Surrogate-model predictions

[surrogate r²SCAN+rVV10] ZrN(100) deposited on Ge2ON2(110) (remark: this method failed a lab check: work of separation): W_sep = 2.11 J/m²
[surrogate r²SCAN+rVV10] Mo2B(001) deposited on LaN(100) (remark: this method failed a lab check: work of separation): W_sep = 3.68 J/m²
[surrogate r²SCAN+rVV10] Pm-3m CuAu3(111) on Pnna BiNbO4(010) (remark: this method failed a lab check: work of separation): W_sep = 0.54 J/m²
[surrogate r²SCAN+rVV10] β-YF3-structured YF3(111)/Os(0001) interface (remark: this method failed a lab check: a work of adhesion's change between two substrates): W_sep = 0.72 J/m²
[surrogate r²SCAN+rVV10] 6H SiC(0001)B deposited on InS(101): W_sep = 1.84 J/m²
[surrogate r²SCAN+rVV10] TaN(11-20) (P-62m) deposited on Pt(100): W_sep = 2.64 J/m²
[surrogate r²SCAN+rVV10] TiTc(100) deposited on K3AuO(110) (remark: this method failed a lab check: work of separation): W_sep = 1.43 J/m²
[surrogate r²SCAN+rVV10] NbSe2(0001) deposited on Fe3C(110): W_sep = 1.47 J/m²
[surrogate r²SCAN+rVV10] P63/mmc CrSb(0001) on P4/mmm MnIr(110): W_sep = 2.97 J/m²
[surrogate r²SCAN+rVV10] Ti3O(0001) deposited on BaNbO3(111): W_sep = 2.88 J/m²
[surrogate r²SCAN+rVV10] MgO(100) deposited on SrGeTeO6(11-20): W_sep = 0.74 J/m²
[surrogate r²SCAN+rVV10] GeAsSe(001) deposited on cubic C(100): W_sep = 0.47 J/m²
[surrogate r²SCAN+rVV10] bcc W(110) deposited on LiZnN(110) (remark: this method failed a lab check: work of separation): W_sep = 2.85 J/m²
[surrogate r²SCAN+rVV10] Fm-3m PbTe(100) on Pn-3m Ag2O(100): W_sep = 1.5 J/m²
[surrogate r²SCAN+rVV10] Ti-terminated 211 MAX-structured Ti2GaC(0001)/Sb(0001) interface (remark: this method has passed no lab check, and failed one on pairs that react): W_sep = 2.24 J/m²
[surrogate r²SCAN+rVV10] LaB6(111) deposited on Na2O(111) (remark: this method failed a lab check: work of separation): W_sep = 0.56 J/m²
[surrogate r²SCAN+rVV10] P42/mnm MgSb2O6(001) on P4/nmm BaHfN2(001): W_sep = 1.54 J/m²
[surrogate r²SCAN+rVV10] TiSb2(112) deposited on TiAl3(101): W_sep = 2.35 J/m²
[surrogate r²SCAN+rVV10] Pt2Ge3(001) deposited on Ga2Te5(100) (remark: this method failed a lab check: work of separation): W_sep = 0.71 J/m²
[surrogate r²SCAN+rVV10] Nb5Se4(100) deposited on BaTe(100) (remark: this method failed a lab check: work of separation): W_sep = 0.22 J/m²
[surrogate r²SCAN+rVV10] TiGa3(112) deposited on GdScO3(100) (remark: this method failed a lab check: work of separation): W_sep = 1.57 J/m²
[surrogate r²SCAN+rVV10] P3121 BaZnO2(10-10) on P-3m1 SnSe2(0001): W_sep = 0.37 J/m²
[surrogate r²SCAN+rVV10] RuB2(100) deposited on NbFeSb(110) (remark: this method failed a lab check: work of separation): W_sep = 3.57 J/m²
[surrogate r²SCAN+rVV10] Pm-3m VIr3(100) on Pnma CoB(110): W_sep = 5.96 J/m²